Crystal; Space group; Method; Result
Zn3Ni4Sb2O12; P21; ML-r2SCAN+U; phonon contribution to the Helmholtz free energy (T = 600 K) -43 meV per atom
RbAs; P21/c; ML-r2SCAN + SOC; spin-splitting energy ΔE (CB) 0.0 meV
Zn2IrNi9; P4/mmm, no. 123; ML-r2SCAN; ΔE_f with SOC -0.07 eV atom⁻¹
Ga2FeY2; C2/m, no. 12; ML-r2SCAN; largest site-resolved magnetic moment 2.85 μ_B